ML estimates for known or invented materials

Calculations on RbLiKAlSnS5 [P222_1] with ML-HSE06 hybrid DFT yield a predicted band gap of 3.56 eV. With ML-r²SCAN+U, we obtain for KNiVO4 [R-3] a formation enthalpy of -2.09 eV per atom.